| crystal | space group | method | estimated bandgap [eV] |
|---|---|---|---|
| Bi2O7Pb2 | No. 14 | ML-HSE06 hybrid DFT | 1.66 |
| AsRb2Te2 | No. 12 | ML-HSE06 hybrid DFT | 1.35 |
| barium hexafluorosilicate | No. 148 | ML-HSE06 hybrid DFT | 10.20 |
| AuInSe2 | No. 113 | ML-HSE06 hybrid DFT | 2.26 |
| AlGaHgTe4 | No. 82 | ML-HSE06 hybrid DFT | 1.77 |
| O52P8Ti5W7 | No. 2 | ML-GW (G0W0@HSE06) | 2.99 |
| O31Sr16Ti8 | No. 2 | ML-HSE06 hybrid DFT | 0.32 |
| As2BeSi3 | No. 119 | ML-HSE06 hybrid DFT | 1.04 |
| Zr8Ge7MoO32 | I-4 | ML-HSE06 hybrid DFT | 3.06 |
| K3Sr2Gd3Br4Cl12 | P-1 | ML-HSE06 hybrid DFT | 5.58 |
| Zn4In3Ga3Sb2N12 | P1 | ML-G0W0 with spin-orbit coupling | 1.48 |
| PbSc3O(PO4)3 | P21/m | ML-HSE06 hybrid DFT | 5.79 |
| BiPS3SnTe4 | No. 187 | ML-HSE06 hybrid DFT | 0.07 |
| BaO6PuSc | No. 163 | ML-HSE06 hybrid DFT | 3.33 |
| Br2Cs5NbSe4 | No. 38 | ML-HSE06 hybrid DFT | 3.02 |
| ScTa3Mn4B10 | P-6 | ML-HSE06 hybrid DFT | 0.00 |